Machine-learning estimates, not calculations

At the ML-r2SCAN+rVV10 level, Mg(0001) on TiSi2(111) (C54 structure) (remark: this method has passed no lab check, and failed one on pairs that react) shows a separation work of 1.5 J/m2. According to ML-r2SCAN+rVV10, P-62m Pt2Ge(10-10) on Fm-3m Li2Se(110) (remark: this method failed a lab check: work of separation) has an ideal work of separation (W$_{sep}$) of 1.1 J/m2.